{"formula": "β-Al1.25Ga0.75O3/β-Ga2O3 on β-Al1.5Ga0.5O3(010)", "xc": "an ML model of a dielectric-dependent hybrid with spin–orbit coupling", "remark": "this method failed a lab check", "valence band offset ΔEv (positive if lower in β-Ga2O3) [eV]": -0.1}
{"formula": "β-Al0.75Ga1.25O3/β-Al1.25Ga0.75O3 on β-Al1.5Ga0.5O3(010)", "xc": "an ML model of a dielectric-dependent hybrid with spin–orbit coupling", "remark": "this method failed a lab check", "valence band offset ΔEv (positive if lower in β-Al1.25Ga0.75O3) [eV]": 0.1}
{"formula": "β-(AlxGa1−x)2O3 (x = 0.375)/β-(AlxGa1−x)2O3 (x = 0.625), strained to β-Al1.5Ga0.5O3 (001)", "xc": "an ML model of a dielectric-dependent hybrid with spin–orbit coupling", "remark": "this method failed a lab check", "valence band offset ΔEv (positive if lower in β-Al1.25Ga0.75O3) [eV]": 0.1}
{"formula": "NaSbO3/Ca0.5Pb0.5Sn0.5Ti0.5O3 on LaGaO3(001)", "xc": "an ML model of a dielectric-dependent hybrid with spin–orbit coupling", "remark": "this method failed a lab check", "valence band offset ΔEv (positive if lower in Ca0.5Pb0.5Sn0.5Ti0.5O3) [eV]": -2.0}